None of the values below was calculated or measured; each is a machine-learned estimate of what the named method would yield. Some random noise has been added.

As for a pair of adjacent defects in 1L-MoSe2 comprising one H atom adsorbed on the sheet and one As atom in place of a host Mo atom, the binding energy (neutral pair relative to its separate neutral parts, positive if bound) with ML-estimated HSE06 comes out at 1.5 eV.
If ML-estimated HSE06 is used for sodium in an interstitial position adjacent to zirconium in an interstitial position (Na$_{i}$–Zr$_{i}$) in rhombohedral AlLaO$_{3}$, the resulting binding energy E$_{b}$ (isolated defects minus complex) for neutral pair from neutral constituents is 0.7 eV.
ML-estimated HSE06 predicts the binding energy E_b for neutral defects (isolated defects minus complex) for a vanadium interstitial defect paired with Zr substituting for Ga in beta-Ga2O3 (No. 12) to be -0.40 eV.
Evaluating the binding energy E$_b$ for neutral defects (> 0 is attractive) for an oxygen monovacancy next to an interstitial platinum atom in rutile tin dioxide with ML-estimated HSE06 gives about 2.95 eV.
Q: What is the ML-estimated HSE06 E_b (> 0 is attractive) for neutral defects for a vacancy of O next to interstitial B in Cu2O (Pn-3m)? A: about 1.3 eV.
What does ML-estimated HSE06 give for the binding energy Eb (positive means attraction) for neutral pair from neutral constituents of the complex formed by palladium substituting for titanium and sodium substituting for titanium in antiferrodistortive SrTiO3? 0.5 eV.
Using ML-estimated HSE06, we find that the pair binding energy (positive = bound) for neutral pair from neutral constituents for the aluminum-gallium pair (Alᵢ–Ga_{B}) in h-boron nitride (P6₃/mmc, #194) is 2.32 eV.
The binding energy (positive if they attract) (between neutral defects) obtained with ML-estimated HSE06 for a defect pair of gold incorporated on the scandium sublattice and selenium incorporated on the oxygen sublattice in cubic Sc2O3 is 1.7 eV.
For a defect pair of a tantalum-on-molybdenum substitution and a sulfur interstitial in molybdenite (MoS₂) (P6₃/mmc), ML-estimated HSE06 gives the binding energy E_b for neutral defects (energy cost of separating the pair) as 0.0 eV.
